Surrogate-model predictions for possibly hypothetical materials (not simulated directly)

With ML-r²SCAN, we obtain for a WIr/a-Al2O3 stack (remark: a learned potential made the glass; this method failed a lab check) an effective work function of 4.5 eV.
Calculations on amorphous Al22.2Y11.7Ti5.1O61 with ML-r²SCAN with HSE06's shift (remark: a learned potential made the glass; this method failed a lab check) yield a predicted Tauc gap of 4.5 eV.
With ML-r²SCAN+rVV10, we obtain for AuZn2CsS2 (space group #12) an electron effective mass of 0.4 electron masses.
Calculations on La2Hf2O7 (space group Cmc21) with ML-r²SCAN yield a hole mass of 4 m_e.
Calculations on FeGe deposited on CdZnTe2(110) with ML-r²SCAN with HSE06 band edges (remark: this method failed a lab check) yield an electron barrier of 0.6 eV.
Calculations on CaLiP (space group #189) with ML-r²SCAN+rVV10 yield a mean lattice thermal conductivity with one isotope of each element at 300 K by the Boltzmann equation in r2SCAN of 6 W/(m K).
Calculations on Mn6CaBa2P6 (space group #12) with ML-r²SCAN yield a formation energy of -1.0 eV per atom.
Calculations on Cu2Mn3O8 (space group P212121) with ML-r²SCAN+U yield a hole mass of 8 m_e.